ML estimates for real and hypothetical materials (not calculations):

When glassy Si$_{24.6}$Al$_{15.7}$O$_{33.4}$N$_{26.3}$ is calculated with ML-r2SCAN meta-GGA (remark: a learned potential made the glass), the static k value is 7.6. We ran an ML model of the study of a defect (r2SCAN+rVV10, against HSE06's band edges) on a B dopant on a C site in perfluoropentacene (space group P2$_{1}$/c) (remark: further charges may be stable) and found that its ΔE$_{f}$ of the defect at midgap under optimal growth conditions for its formation is 2.34 eV. We ran ML-r2SCAN meta-GGA on HfZr$_{2}$Ag (space group P4/mmm) and found that its shear modulus G is 44.2 GPa. We ran ML-HSE06 + spin-orbit coupling on the AlGaP (25% Al)–Al$_{0.75}$Ga$_{0.25}$As$_{0.8125}$P$_{0.1875}$ heterointerface, pseudomorphic on GaAs(001) (remark: this method failed a lab check) and found that its electron barrier from Al$_{0.25}$Ga$_{0.75}$P into Al$_{0.75}$Ga$_{0.25}$As$_{0.8125}$P$_{0.1875}$ is 0.17 eV. We ran ML-r2SCAN+rVV10 on the (110) surface of HfSnS$_{4}$ (space group Cmc2$_{1}$) and found that its ionization potential is 6.00 eV. We ran ML-r2SCAN meta-GGA on the (102) surface of Li$_{2}$YInSe$_{4}$ (space group I$\bar{4}$2m) and found that its ionization potential is 5.82 eV. We ran ML-r2SCAN+rVV10 on bilayer SnPS3 (remark: this method failed a lab check) and found that its work of separation is 0.241 J m-2. When the (010) surface of In5TiN6 (space group Amm2) is calculated with ML-r2SCAN meta-GGA, the WF is 4.08 eV. When Pr3Al2Co2Si5 (space group P4/mbm) is calculated with ML-r2SCAN meta-GGA, the shear modulus G is 73 GPa. We ran ML-r2SCAN+rVV10 on Ga$_{3}$AsTe$_{2}$Se (space group Cm) and found that its effective mass of holes is 0.46 mₑ. When AuMo$_{6}$Se$_{8}$ (space group R$\bar{3}$) is calculated with ML-r2SCAN meta-GGA, the enthalpy of formation is -0.52 eV atom⁻¹. When Zn3N2 (space group Ia-3) is calculated with ML-r2SCAN meta-GGA, the average linear thermal expansion coefficient at 300 K is 11.3 ppm/K.